A fitted model's guesses for real and hypothetical materials.

| Crystal | Symmetry | Case | Theory | Remark | Result |
|---|---|---|---|---|---|
| amorphous Hf64Al22Si14 oxynitride with 52% N | - | - | ML-r2SCAN with HSE06's shift | a learned potential made the glass; this method failed a lab check | predicted optical band gap (Tauc) 3.6 eV |
| Re(0001) on ZnO(11−20) (wurtzite structure) | - | - | ML-r2SCAN+rVV10 | this method failed a lab check | ideal work of separation 1.9 J/m^2 |
| Zn2FeO4 | P4122 | - | ML-r2SCAN+U | - | heat of formation -1.5 eV/atom |
| CoPd4Ta5 intermetallic | P4/mmm | - | ML-r2SCAN meta-GGA | - | heat of formation -0.3 eV/atom |
| Cr2Hf2Zn intermetallic | P312 | - | ML-r2SCAN meta-GGA | - | shear elastic modulus 55 GPa |
| two-layer Nb2NiTe6 | - | - | ML-r2SCAN+rVV10 | this method failed a lab check | W_sep 0.36 J/m^2 |
| Ga0.875Al0.125N–Ga0.6875In0.3125N heterointerface grown on GaN(0001) | - | - | ML-HSE06 with spin–orbit coupling | this method failed a lab check | barrier height for holes going from Al0.125Ga0.875N to In0.3125Ga0.6875N -0.5 eV |
| Pd(001) coating on C(001) (diamond structure) | - | - | ML-r2SCAN+rVV10 with HSE06 band edges | - | electron Schottky barrier 4.5 eV |
| Dy2Hf3Ti8O25 (dysprosium hafnium titanium oxide) | C2/m | - | ML-GW (G0W0 from HSE06) | 4f levels left out | predicted bandgap energy 5.1 eV |
| Cd3TeS2 | Fdd2 | Br on the S site | ML-HSE06 hybrid DFT | further charges may be stable | donor level (+/0) above Ev 1.7 eV |
| two-layer CuTe | - | - | ML-r2SCAN+rVV10 | this method failed a lab check | W_sep 0.34 J/m^2 |
| Zr2Ni2Al intermetallic | P4/mbm | - | ML-r2SCAN meta-GGA | - | incompressibility 143 GPa |